# Neural-network predictions for materials that may not exist (not first-principles results)

ML-r2SCAN+rVV10 gives AuCaSrP (F-43m) a bandgap pressure coefficient αP of -20 meV/GPa.
ML-DFT-r2SCAN gives Ca2PtZn3Al4 (P-4m2) a localised surface plasmon Q factor (−ε1/ε2) for 633 nm light of 0.5.